Learned estimates of DFT results for materials that may not exist (not calculations).

ML-r2SCAN, quasi-harmonic to first order predicts that YScCr2B8 (space group P2/m, #10) has an average linear CTE at 300 K (r2SCAN) of 5.9 ppm/°C.

ML-r2SCAN, quasi-harmonic to first order gives Ce (space group Fm-3m, #225) an average linear CTE at 300 K (r2SCAN) of 11.2 ppm/°C.

ML-DFT-r2SCAN predicts that Li4As3NbO12 (space group R3) has an αV/3 at 300 K of 12.4 ppm/°C.

ML-DFT-r2SCAN gives La2O3 (space group Ia-3, #206) an αV/3 at 300 K of 7.5 ppm/°C.

ML-DFT-r2SCAN predicts that Ta11Sn7Sb (space group P3121, #152) has an αV/3 at 300 K of 7.8 ppm/°C.

ML-DFT-r2SCAN predicts that In2Re3Mo (space group Cm, #8) has an αV/3 at 300 K of 7.4 ppm/°C.

ML-r2SCAN, quasi-harmonic to first order predicts that Y3Sc6FeSi12Os2 (space group P-42m, #111) has an average linear CTE at 300 K (r2SCAN) of 9.5 ppm/°C.

ML-DFT-r2SCAN predicts that Cu2MgPdSe4 (space group I-42m, #121) has an αV/3 at 300 K of 7.8 ppm/°C.

ML-DFT-r2SCAN predicts that TiWBe2 (space group Fm-3m) has an αV/3 at 300 K of 7.3 ppm/°C.

ML-DFT-r2SCAN predicts that LaSn2 (space group Cmcm, #63) has an αV/3 at 300 K of 14.5 ppm/°C.

ML-r2SCAN+rVV10, quasi-harmonic to first order predicts that Co2MgSiTe4 (space group P-3m1, #164) has an average linear CTE at 300 K (r2SCAN) of 14.3 ppm/°C.

ML-r2SCAN+rVV10 gives NaLi2FeSe4 (space group P21, #4) an αV/3 at 300 K of 24.4 ppm/°C.